Values estimated by a neural network for possibly hypothetical materials (not simulated directly)

Q: What does ML-GGA-PBEsol give for BaMgMnN2 in P4/nmm?
A: The bulk modulus B0 is 86 GPa.

Q: What does ML-r²SCAN give for Ta2Hf3Ga in R-3m, rhombohedral?
A: The bulk modulus B0 is 140 GPa.